# Neural-network predictions for known or invented materials

We ran ML-r2SCAN on a (010) slab of ordered HgAs₁.₅P₀.₅ [P2₁2₁2₁, No. 19] (from the bulk band edges) and found that its valence band maximum below the vacuum level is 4.97 eV.